Surrogate-model predictions

Within ML-r2SCAN+rVV10, SrMg2N2(10-11) with a NiAl(111) overlayer (remark: this method failed a lab check: work of separation) is found to have a work of separation of 1.7 J/m².
CsH(110) with an Ag(110) overlayer was studied in ML-r2SCAN+rVV10 (remark: this method failed a lab check: work of separation), where its work of separation equals 0.9 J/m².